Surrogate-model predictions

Task: estimate the ML-estimated HSE06 result for a C atom occupying a N site next to an O atom at an interstitial site in α-GaN.
Answer: neutral binding energy 1.3 eV

Task: estimate the ML-predicted HSE06 result for Sn in place of one W atom next to an extra, interstitial C atom in 2H-WS2 (P63/mmc).
Answer: energy gain upon Sn_W(-1) + C_i(+1) → Sn_W–C_i(0) 2.27 eV

Q: What does ML-estimated HSE06 give for a complex of a copper interstitial and interstitial nitrogen in m-HfO2?
A: The energy released by the reaction Cu_i(+2) + N_i(+2) → Cu_i–N_i(+4) is -0.54 eV.

Task: estimate the surrogate HSE06 result for a nearest-neighbor pair of tin replacing a silicon atom and lithium at a silicon site in β-Si3N4 (P63/m).
Answer: energy gain upon Li_Si(-3) + Sn_Si(-2) → Li_Si–Sn_Si(-5) -1.83 eV

Q: What does estimated HSE06 give for the 1NN complex of the K interstitial with S on the Ge sublattice in SiGe, ordered as zinc blende (the real alloy is random)?
A: The binding energy when E_F lies at mid-gap is 0.3 eV.

Q: What does surrogate HSE06 give for K occupying one In site adjacent to Zn substituting for Ga in In0.5Ga0.5As, with In and Ga in alternate (001) planes (the real alloy is mostly random)?
A: The equilibrium binding energy at mid-gap is -0.06 eV.

Q: What does ML-estimated HSE06 give for an In atom occupying a Mo site next to substitutional Y on the Mo sublattice in bulk 2H-MoS2?
A: The binding energy with the Fermi level at the valence band's top is 0.16 eV.

Task: estimate the ML-predicted HSE06 result for a complex of an Al_Si substitution and an extra, interstitial Cr atom in 4H-SiC.
Answer: binding energy (positive if they attract) (Fermi level at the valence band's top) 1.26 eV